ML estimates.

crystal	symmetry	theory	remark	result
tetragonal LiPd₂Ge	I4/mmm, #139	ML-r2SCAN	-	shear modulus μ 43.8 GPa
amorphous tin indium hafnium tungsten oxide (In/(Sn+In+Hf+W) = 0.25, Hf/(Sn+In+Hf+W) = 0.11, W/(Sn+In+Hf+W) = 0.08)	-	ML-r2SCAN	a learned potential made the glass	ε_s 15.6